Within ML-hybrid DFT (HSE06), monoclinic Li2B3ON3 (space group Pm, #6) is found to have a predicted energy gap of 4.5 eV. Within ML-GW (G0W0@HSE06), triclinic Mg2SeSO4 (space group P-1, #2) is found to have a predicted energy gap of 6.7 eV. Within ML-hybrid DFT (HSE06), NbMo4Pd3 (space group Im-3) is found to have a predicted energy gap of 0.0 eV. hexagonal barium lead tin oxide (Ba3PbSn12O16) (space group P-6, #174) was studied in ML-hybrid DFT (HSE06), where its predicted energy gap equals 2.4 eV. Within ML-hybrid DFT (HSE06), Eu2InNbO7 (space group Imma) is found to have a predicted energy gap of 2.7 eV. perovskite calcium metaplumbate was studied in ML-hybrid DFT (HSE06), where its predicted energy gap equals 1.9 eV. monoclinic sodium lithium rhodium chloride (Na2LiRhCl6) (space group P21/c, #14) was studied in ML-hybrid DFT (HSE06), where its predicted energy gap equals 3.3 eV. Within ML-hybrid DFT (HSE06), tetragonal Ca5AsGa2 (space group I4/mcm, #140) is found to have a predicted energy gap of 0.0 eV. Within ML-hybrid DFT (HSE06), trigonal magnesium europium arsenide (Mg2EuAs2) (space group P-3m1, #164) is found to have a predicted energy gap of 1.0 eV. Within ML-hybrid DFT (HSE06), trigonal thallium indium thorium chloride (TlInThCl6) (space group P-31c, #163) is found to have a predicted energy gap of 4.5 eV. tetragonal Na2Zn3Ge3P4Sn4 (space group P-4, #81) was studied in ML-hybrid DFT (HSE06), where its predicted energy gap equals 0.8 eV. Within ML-GW (G0W0@r2SCAN), NaCd2InS4 (space group Cm) is found to have a predicted energy gap of 2.4 eV. Within ML-hybrid DFT (HSE06), monoclinic magnesium tin oxide (Mg4SnO5) (space group C2/m, #12) is found to have a predicted energy gap of 2.1 eV. monoclinic CsCdAsO4 (space group P21/m, #11) was studied in ML-hybrid DFT (HSE06), where its predicted energy gap equals 4.4 eV. Within ML-hybrid DFT (HSE06), rhombohedral europium molybdenum sulfide (EuMo6S8) (space group R-3, #148) is found to have a predicted energy gap of 0.0 eV. Within ML-hybrid DFT (HSE06), cubic mercury zirconium sulfide (HgZr2S4) (space group Fd-3m, #227) is found to have a predicted energy gap of 0.0 eV. Within ML-hybrid DFT (HSE06), rhombohedral ZnMo2CN2 (space group R3m, #160) is found to have a predicted energy gap of 0.0 eV. Ti8SnV16O47 (space group P1) was studied in ML-hybrid DFT (HSE06), where its predicted energy gap equals 1.7 eV. Within ML-hybrid DFT (HSE06), triclinic C13H19ClO3 (space group P-1, #2) is found to have a predicted energy gap of 4.8 eV. triclinic V6H8O4 (space group P1, #1) was studied in ML-hybrid DFT (HSE06), where its predicted energy gap equals 0.9 eV. cubic cesium thallium molybdenum fluoride (CsTlMoF6) (space group F-43m, #216) was studied in ML-hybrid DFT (HSE06), where its predicted energy gap equals 2.5 eV. Within ML-hybrid DFT (HSE06), Sc3PtAg2 (space group P-3m1) is found to have a predicted energy gap of 0.0 eV. monoclinic SrMn2VSiO7 (space group Pc, #7) was studied in ML-hybrid DFT (HSE06), where its predicted energy gap equals 2.9 eV. monoclinic Sr2InAsO6 (space group P21/c, #14) was studied in ML-hybrid DFT (HSE06), where its predicted energy gap equals 3.1 eV. Within ML-hybrid DFT (HSE06), NiWF6 (space group P1) is found to have a predicted energy gap of 2.2 eV. Within ML-hybrid DFT (HSE06), triclinic C18H16N2O2 (space group P-1, #2) is found to have a predicted energy gap of 3.2 eV. Within ML-hybrid DFT (HSE06), AgMgGe2O6 (space group C2/c) is found to have a predicted energy gap of 2.0 eV. rhombohedral silver hafnium fluoride (Ag3HfF7) (space group R3m, #160) was studied in ML-hybrid DFT (HSE06), where its predicted energy gap equals 3.4 eV. Within ML-hybrid DFT (HSE06), Cs2BaTaSCl7 (space group Amm2) is found to have a predicted energy gap of 3.3 eV. tetragonal Ti6CBi2 (space group P42/mnm, #136) was studied in ML-hybrid DFT (HSE06), where its predicted energy gap equals 0.0 eV. Within ML-DD-r2SCANH with spin-orbit coupling, orthorhombic Li3Co3Au4Se2S6 (space group Ibam, #72) is found to have a predicted energy gap of 1.5 eV. Within ML-hybrid DFT (HSE06), monoclinic strontium copper fluoride (Sr2CuF7) (space group C2/c, #15) is found to have a predicted energy gap of 3.1 eV.